{"compound": "film of CuZn(110) on NaCl(110) (rock salt type)", "method": "ML-r2SCAN+rVV10 with HSE06 band edges", "Schottky barrier to the conduction band [eV]": 2.98}
{"compound": "Cu3Au(111) on BeO(11−20) (wurtzite structure)", "method": "ML-r2SCAN+rVV10 with HSE06 band edges", "Schottky barrier to the conduction band [eV]": 5.30}
{"compound": "film of Pt3Sn(111) on LaScO3(001) (orthorhombic perovskite type)", "method": "ML-r2SCAN+rVV10 with HSE06 band edges", "Schottky barrier to the conduction band [eV]": 3.07}
{"compound": "film of Ga(010) on YAlO3(100) (orthorhombic perovskite type)", "method": "ML-r2SCAN+rVV10 with HSE06 band edges", "Schottky barrier to the conduction band [eV]": 3.08}
{"compound": "film of Sn(100) on SiC(11−20) (4H structure)", "method": "ML-r2SCAN+rVV10 with HSE06 band edges", "Schottky barrier to the conduction band [eV]": 1.50}
{"compound": "Hf(0001) on Ti-ended PbTiO3(100) (tetragonal perovskite structure)", "method": "ML-r2SCAN+rVV10 with HSE06 band edges", "Schottky barrier to the conduction band [eV]": 0.23}
{"compound": "film of NiAl(110) on Sb2O3(100) (valentinite type)", "method": "ML-r2SCAN+rVV10 with HSE06 band edges", "Schottky barrier to the conduction band [eV]": 1.14}
{"compound": "film of Fe(110) on YF3(111) (β-YF3 type)", "method": "ML-r2SCAN+rVV10 with HSE06 band edges", "Schottky barrier to the conduction band [eV]": 3.83}